Rough figures, taken from calculations and perturbed at random

Formula  Space group  Case  Functional  Remark  Result
alpha-Al2O3  -  V_Al–V_O complex  approximate HSE06  v_Al can rearrange into a lower defect  binding energy (neutral defects, positive means attraction) 7.07 eV
monoclinic HfZrO4  No. 7  Sr_Hf–Sr_Hf complex, an ordered alloy  approximate HSE06  -  binding energy (Sr_Hf[2-] + Sr_Hf[0] ⇌ (Sr_Hf–Sr_Hf)[2-], positive means attraction) 0.08 eV
monoclinic HfO2  P21/c  W on Hf's site next to Zr on Hf's site  approximate HSE06  -  binding energy (W_Hf[2+] + Zr_Hf[0] ⇌ (W_Hf–Zr_Hf)[2+], positive means attraction) 0.19 eV
monoclinic ZrO2  P21/c  Ge on Zr's site next to Mg on Zr's site  approximate HSE06  -  binding energy (Ge_Zr[2-] + Mg_Zr[2-] ⇌ (Ge_Zr–Mg_Zr)[4-], positive means attraction) -0.21 eV
beta-Si3N4  -  Mg_Si–V_N complex  approximate HSE06  -  binding energy (Mg_Si[2-] + V_N[1-] ⇌ (Mg_Si–V_N)[3-], positive means attraction) -0.24 eV
4H-SiC  -  Be_Si–F_i complex  approximate HSE06  Be_Si–F_i can rearrange into a lower defect  binding energy (n-type limit, E_F = E_c, positive means attraction) -0.92 eV
quartz (SiO2)  No. 154  H_i–O_i complex  approximate HSE06  -  binding energy (H_i[1+] + O_i[1-] ⇌ (H_i–O_i)[0], positive means attraction) 2.65 eV
diamond cubic Si  -  Ge_Si–C_i complex  approximate HSE06  -  binding energy (E_F = E_v + E_g/2, positive means attraction) 0.44 eV
diamond-cubic Ge  No. 227  In_Ge–H_i complex  approximate HSE06  -  binding energy (E_F = E_v + E_g/2, positive means attraction) 0.47 eV
β-Ga2O3  No. 12  C_O–Zr_Ga complex  approximate HSE06  -  binding energy (neutral defects, positive means attraction) 0 eV
tetragonal HfSiO4  No. 141  B_Si–La_Hf complex  approximate HSE06  -  binding energy (E_F = E_v + E_g/2, positive means attraction) -0.45 eV